Estimated by a model fitted to DFT

4H-SiC, As diffusing interstitially, singly negative; ML-predicted r²SCAN; migration barrier 1.8 eV